Formula	Space group	Theory	DOS(E_F) [per eV per atom]
orthorhombic Au3Cu3TiZrBa3	Pnma	ML-r2SCAN	0.71
CaSrZnSi	R3m	ML-PBEsol	0.367
hexagonal Sr2Ni7As16Pd11	P6/mmm	ML-r²SCAN+rVV10	0.431
tetragonal ZnPd5As	P4/mmm	ML-r2SCAN	0.310
monoclinic IrCo2Mn	P21/m	ML-r2SCAN	0.67
Al5CaSe5	C2/m	ML-r2SCAN	0.173
monoclinic Rh3CaP2	C2/m	ML-r2SCAN	0.360
trigonal AuPb3Rh2Pt3	P3m1	ML-r2SCAN	0.514